Machine-learning estimates, not calculations

crystal & functional & remark & work of separation W$_{sep}$ [J/m²] \\
\hline
RbF (100) [Fm$\bar{3}$m]/Bi$_{2}$TeO$_{6}$ (010) [Cmce] & surrogate r2SCAN+rVV10 & - & 0.79 \\
TiC (100) [Fm$\bar{3}$m]/Ta$_{2}$Se$_{3}$ (10$\bar{1}$) [P2$_{1}$/m] & surrogate r2SCAN+rVV10 & - & 0.46 \\
TiC (100) [Fm$\bar{3}$m]/K (110) [Im$\bar{3}$m] & surrogate r2SCAN+rVV10 & - & 0.79 \\
Sc$_{5}$Si$_{3}$ (0001) [P6$_{3}$/mcm]/TlInSe$_{2}$ (100) [I4/mcm] & surrogate r2SCAN+rVV10 & this method failed a lab check: work of separation & 1.9 \\
Ni (111) in contact with ruthenium diboride-structured RuB$_{2}$ (110) & surrogate r2SCAN+rVV10 & this method has passed no lab check, and failed one on pairs that react & 4.35 \\
AgCoO$_{2}$ (0001) [P6$_{3}$/mmc]/MgNb$_{2}$O$_{6}$ (100) [Pbcn] & surrogate r2SCAN+rVV10 & - & 1.6 \\
RuAl (110) in contact with Ta-terminated aluminium diboride-structured TaB$_{2}$ (0001) & surrogate r2SCAN+rVV10 & this method has passed no lab check, and failed one on pairs that react & 5.27 \\
NbSe$_{2}$ (0001) [P6$_{3}$/mmc]/OsAs$_{2}$ (010) [Pnnm] & surrogate r2SCAN+rVV10 & this method failed a lab check: work of separation & 0.66 \\
V$_{2}$GaC (10$\bar{1}$0) [P6$_{3}$/mmc]/Ag (110) [Fm$\bar{3}$m] & surrogate r2SCAN+rVV10 & - & 1.73 \\
PtSb (10$\bar{1}$0) [P6$_{3}$/mmc]/MgS (100) [Fm$\bar{3}$m] & surrogate r2SCAN+rVV10 & this method failed a lab check: work of separation & 0.28 \\
SrHfO$_{3}$ (010) [Pnma]/GeTe (100) [Fm$\bar{3}$m] & surrogate r2SCAN+rVV10 & - & 0.99 \\
P63/mcm Nb5N6(0001) on P4/mmm FePd(101) & surrogate r2SCAN+rVV10 & - & 2.41 \\